Machine-learning estimates, not calculations

With ML-estimated HSE06, we obtain for substitutional cadmium on the silicon sublattice paired with a phosphorus atom occupying a silicon site in silicon (remark: shallow levels aren't counted) a location of ε(0/-1) above the valence band edge of 0.51 eV.
Calculations on the Ge interstitial in charge state +2 in θ-Al2O3 with ML-estimated r2SCAN yield a rate-limiting migration barrier of 0.93 eV.
With ML-HSE06, we obtain for a nearest-neighbor pair of a lithium interstitial and interstitial hydrogen in polar orthorhombic HfO2 a fixed-charge binding energy (q = +2) of -0.07 eV.
Calculations on C on N's site next to Sn on Al's site in 2H-AlN with estimated HSE06 yield a neutral complex dissociation energy of 4.42 eV.
With estimated HSE06, we obtain for Na on B's site next to Sn on B's site in zinc-blende BAs an association energy for Na_B(0) + Sn_B(+1) → Na_B–Sn_B(+1) of 0.45 eV.
With surrogate r2SCAN, we obtain for Pd migration by the interstitial mechanism in Ga2O3 in C2/m (β-phase, charge 0) an energy barrier for diffusion (excluding formation) of 0.4 eV.
Calculations on Fe on Ge's site next to P on Ge's site in germanium with surrogate HSE06 yield a stabilization energy of the pair in Fe_Ge(0) + P_Ge(+1) → Fe_Ge–P_Ge(+1) of 0.24 eV.
With ML-HSE06, we obtain for Be on In's site next to F on O's site in bixbyite In2O3 an energy released by the reaction Be_In(0) + F_O(+1) → Be_In–F_O(+1) of 0.5 eV.
With estimated HSE06, we obtain for substitutional Ge on the Mo site in the first coordination shell of interstitial N in 2H-MoS2 in P63/mmc an energy gain upon Ge_Mo(-1) + N_i(+1) → Ge_Mo–N_i(0) of 1.09 eV.
Calculations on the B_N-Sn_B complex in h-BN in P63/mmc with ML-estimated HSE06 yield a charge-conserving binding energy for B_N(-1) + Sn_B(0) → B_N–Sn_B(-1) of 3.4 eV.
With ML-predicted HSE06, we obtain for In substituting for Ga beside Al on the Ga site in zinc-blende GaAs a neutral binding energy of -0.01 eV.
With ML-r2SCAN, we obtain for Mn(i)^+4 in GeO2 (rutile) a hopping barrier for long-range diffusion of 1.39 eV.
Calculations on P on the Se site paired with Sr in place of one W atom in 2H-WSe2 in P63/mmc with ML-HSE06 yield an energy released by the reaction P_Se(0) + Sr_W(0) → P_Se–Sr_W(0) of 0.87 eV.
Calculations on Na on Sc's site next to interstitial Co in C-type Sc2O3 with ML-predicted HSE06 (remark: shallow levels aren't counted) yield a thermodynamic charge transition level (+1/0) from the valence band of 1.88 eV.
Calculations on a complex of substitutional La on the Ga site and Al occupying one Ga site at nearest-neighbour separation in α-GaN with estimated HSE06 yield a binding energy when E_F lies at the conduction band's bottom of 0.07 eV.
With estimated HSE06, we obtain for a complex of interstitial C and the Mn interstitial at nearest-neighbour separation in cubic Y2O3 in Ia-3 a binding energy (positive if they attract) (C_i(0) + Mn_i(0) → C_i–Mn_i(0)) of 1.46 eV.